β-Al0.5Ga1.5O3/β-In0.5Ga1.5O3 on β-Ga2O3(001) was studied in an ML model of a dielectric-dependent hybrid + spin-orbit coupling (remark: this method failed a lab check), where its valence band offset Ev(β-Al0.5Ga1.5O3) − Ev(β-In0.5Ga1.5O3) equals -0.10 eV.
Cu2CrW3(PO4)6 in R3 was studied in ML-r2SCAN+U, where its E_f equals -2.19 eV per atom.
Within ML-r2SCAN with HSE06 band edges, a native Pr interstitial in praseodymium oxybromide (PrOBr) in P4/nmm, #129 (in the growth regime where the defect forms most readily) (remark: further charges may be stable) is found to have a midgap formation energy of 4.09 eV.
R-3m Sb(0001) on I-42d MgSiAs2(101) was studied in ML-r2SCAN+rVV10 with HSE06 band edges (remark: this method failed a lab check), where its φBn equals 0.97 eV.
Within ML-hybrid DFT (HSE06), a H atom occupying a Se lattice site in magnesium selenide (MgSe) in F-43m, #216 (remark: further charges may be stable) is found to have a (+1/0) CTL above the VBM of 2.43 eV.
Within ML-DFT (r2SCAN), La4P4O13 in P21 is found to have an E_f of -3.12 eV per atom.
Within ML-hybrid DFT (HSE06), the (0001) surface of LiCoO2 in R-3m (from the bulk band edges) is found to have a valence band maximum below the vacuum level of 3.86 eV.
MgZn2O6 in P42/mnm, #136 was studied in ML-DFT (r2SCAN) (remark: without LO-TO splitting), where its maximum zone-center phonon frequency (no LO-TO splitting) equals 948 1/cm.